Surrogate-model predictions

Q: What does ML-predicted r2SCAN+rVV10 give for orthorhombic CuTe(001)/L10 NbIr(101)?
A: The work of separation is 1.44 J/m2.

Q: What does ML-predicted r2SCAN+rVV10 give for orthorhombic IrSi(011)/rock-salt LiF(100) (remark: this method failed a lab check: work of separation)?
A: The work of separation is 0.55 J/m2.

Q: What does ML-predicted r2SCAN+rVV10 give for Pm-3m SmRh(100) on Fm-3m VN(100)?
A: The work of separation is 2.85 J/m2.

Task: estimate the ML-predicted r2SCAN+rVV10 result for trigonal ThCu2P2(0001)/orthorhombic Cs2S3(110).
Answer: work of separation 0.5 J/m2

Task: estimate the ML-predicted r2SCAN+rVV10 result for rhombohedral Bi2Te2Se(0001)/rhombohedral MnTiO3(0001).
Answer: work of separation 0.44 J/m2

Task: estimate the ML-predicted r2SCAN+rVV10 result for Pmmn Ag3Sn(001) on P63/mmc Ti(0001).
Answer: work of separation 2.95 J/m2

Q: What does ML-predicted r2SCAN+rVV10 give for cubic SrPd2(111)/TiSi2(010) (Fddd)?
A: The work of separation is 2.38 J/m2.

Task: estimate the ML-predicted r2SCAN+rVV10 result for trigonal AgScSe2(0001)/InSe(0001) (P6_3/mmc).
Answer: work of separation 0.56 J/m2

Q: What does ML-predicted r2SCAN+rVV10 give for bcc Cr(100)/C15 YPt2(111)?
A: The work of separation is 3.5 J/m2.

Task: estimate the ML-predicted r2SCAN+rVV10 result for orthorhombic PtGe2(010)/cubic Ca(111).
Answer: work of separation 2.18 J/m2

Task: estimate the ML-predicted r2SCAN+rVV10 result for perovskite CaSnO3(100)/double perovskite Ca3WO6(010).
Answer: work of separation 3 J/m2

Task: estimate the ML-predicted r2SCAN+rVV10 result for Pm-3m SrMg(110) on P4/nmm NaMgAs(101) (remark: this method failed a lab check: work of separation).
Answer: work of separation 0.79 J/m2

Task: estimate the ML-predicted r2SCAN+rVV10 result for CrB-type TaB(111)/cubic NbC(100).
Answer: work of separation 3.14 J/m2

Task: estimate the ML-predicted r2SCAN+rVV10 result for bcc Na(110)/orthorhombic CaH2(100) (remark: this method failed a lab check: work of separation).
Answer: work of separation 0.5 J/m2

Q: What does ML-predicted r2SCAN+rVV10 give for cubic YPd3(110)/cubic Mo3Ge(100)?
A: The work of separation is 3.72 J/m2.

Q: What does ML-predicted r2SCAN+rVV10 give for tetragonal TaP(101)/rock-salt NaI(100) (remark: this method failed a lab check: work of separation)?
A: The work of separation is 0.44 J/m2.

Q: What does ML-predicted r2SCAN+rVV10 give for monoclinic TaON(100)/orthorhombic Rb2PtS2(001)?
A: The work of separation is 0.64 J/m2.

Task: estimate the ML-predicted r2SCAN+rVV10 result for cubic LaTe(100)/hexagonal Nb3S4(11-20).
Answer: work of separation 1.14 J/m2

Q: What does ML-predicted r2SCAN+rVV10 give for the Pd(111)/TaC(110) (rock salt structure) interface (remark: this method has passed no lab check, and failed one on pairs that react)?
A: The work of separation is 4.47 J/m2.

Q: What does ML-predicted r2SCAN+rVV10 give for antifluorite Na2O(110)/cubic La2O3(110)?
A: The work of separation is 1.67 J/m2.

Q: What does ML-predicted r2SCAN+rVV10 give for P21/m TaSe3(10-1) on R-3m KNdS2(0001) (remark: this method failed a lab check: work of separation)?
A: The work of separation is 0.35 J/m2.

Q: What does ML-predicted r2SCAN+rVV10 give for cubic VH2(111)/hexagonal C(0001)?
A: The work of separation is 0.45 J/m2.

Task: estimate the ML-predicted r2SCAN+rVV10 result for P6/mmm ZrB2(11-20) on Fm-3m Ag(111).
Answer: work of separation 2.37 J/m2

Task: estimate the ML-predicted r2SCAN+rVV10 result for the Au(001)/WO2(111) (tugarinovite structure) interface (remark: this method has passed no lab check, and failed one on pairs that react).
Answer: work of separation 1.58 J/m2